Predictions of a model fitted to DFT for real and hypothetical materials (not calculations):

[ML-r²SCAN] PdCo2Ca3N2 (No. 115): transverse sound speed = 3.07 km/s
[ML-r²SCAN] Mn2Ta (No. 227): transverse sound speed = 3.01 km/s
[ML-r²SCAN] Ni4Ti9Mg3Sr4 (No. 221): transverse sound speed = 2.64 km/s
[ML-r2SCAN+U] Sr3Sb2CaO9 (No. 164): transverse sound speed = 3.72 km/s
[ML-r²SCAN] Zr5Ge2Ca (No. 140): transverse sound speed = 2.93 km/s
[ML-r²SCAN] GaZn4Pd2Ge (No. 187): transverse sound speed = 2.14 km/s
[ML-r²SCAN] Mn2Co2SrNiAl2 (P-4m2): transverse sound speed = 3.09 km/s
[ML-r2SCAN+rVV10] Sr2Cu2Te2S (C2): transverse sound speed = 2.13 km/s
[ML-r²SCAN] IrCuBe2 (Fm-3m): transverse sound speed = 2.48 km/s
[ML-r2SCAN+rVV10] RbMnP (P4/nmm): transverse sound speed = 2.31 km/s
[ML-r²SCAN] Al4ZnY5 (No. 123): transverse sound speed = 3.01 km/s
[ML-r2SCAN+U] Mn2Cs3SbSe6 (No. 12): transverse sound speed = 1.73 km/s
[ML-r²SCAN] Al11RhY (No. 12): transverse sound speed = 3.39 km/s
[ML-r²SCAN] GaSO5H (No. 2): transverse sound speed = 3.48 km/s
[ML-r²SCAN] VBa2O4 (No. 139): transverse sound speed = 2.89 km/s
[ML-r²SCAN] LaCu2InO5 (P-1): transverse sound speed = 2.78 km/s